Approximate values: calculated results with some random noise added.

For the work of separation per unit area for Hf₃Te₂(001) grown on zinc-blende BN(100) (remark: this method failed a lab check: work of separation), the approximate r²SCAN+rVV10 value is about 0.62 J/m2.
System: the B_Si defect coordinated to 2 Ti and 4 Si at site 1 in plane 2 of Si/a-Ti₀.₅₀Si₀.₅₀ junction sample 9; functional: approximate r²SCAN (VASP, relaxed); segregation energy relative to the bulk: -1.10 eV.
The electron barrier from SnS into BaTiO₃ that approximate r²SCAN+rVV10 with HSE06 band edges assigns to SnS(100) with a rhombohedral BaTiO₃(112̄0) overlayer is about 0.3 eV.
For W deposited on F-terminated diamond(100) (remark: this method failed its lab check), the Schottky barrier Φ_n at the approximate r²SCAN with HSE06 band edges level of theory is 1.1 eV.
The approximate r²SCAN (VASP, on a learned potential's structure, coarse mesh) prediction for the ΔE_seg per defect of a Σ11(113) grain boundary in Ir with substitutional P at the loose site is about -1.74 eV.
Modelling Hf migration by the interstitial mechanism in Si3N4 (P63/m, β-phase, charge +2, unpaired electrons: 2) with approximate r²SCAN, one finds that the [0 0 1] migration barrier is about 0.46 eV.
The predicted barrier to migration along the (0 0 1) plane for diffusion of interstitial carbon in hexagonal boron nitride (P6₃/mmc, charge state 0, unpaired electrons: 2), using approximate r²SCAN, is 0.52 eV.
Going by approximate HSE06, the E_bind (positive if bound) for neutral pair from neutral constituents for a sodium-for-copper substitution next to an oxygen vacancy (Na_Cu–V_O) in cuprite cuprous oxide should be about -0.1 eV.
The approximate r²SCAN prediction for the interfacial segregation energy (Si bulk reference) of interstitial F at the Ge/Si(111) interface (1.95·10¹⁴ at./cm²) (remark: another sort of site lies lower) is -0.1 eV.
Approximate r²SCAN+rVV10 with HSE06 band edges predicts the Schottky barrier Φ_n for Fe(110) bonded to ZrO₂(100) (polar orthorhombic hafnia structure) to be about 1.0 eV.
In approximate r²SCAN+rVV10 with HSE06 band edges, the hole barrier from MoSi₂N₄ into HfS₂ associated with monolayer HfS₂ stacked on monolayer MoSi₂N₄ (remark: this method failed a lab check: barrier for holes) is 0.7 eV.
The approximate r²SCAN+rVV10 with HSE06 band edges value of the hole barrier from PtSTe into WTeSe for monolayer WTeSe stacked on monolayer PtSTe (remark: this method failed a lab check: barrier for holes) is about 0.23 eV.
What does approximate HSE06 give for the E_bind (positive if bound) for neutral pair from neutral constituents of a fluorine-for-oxygen substitution next to a magnesium-for-indium substitution (F_O–Mg_In) in c-indium oxide? about 1.9 eV.
The approximate r²SCAN value of the energy change on moving the impurity from the main interface site to a lattice site in the fifth silicon atomic layer for tellurium occupying Ge or Si lattice sites at the interface of germanium on (110)-oriented silicon (1.59·10¹⁴ at./cm²) is 0.11 eV.
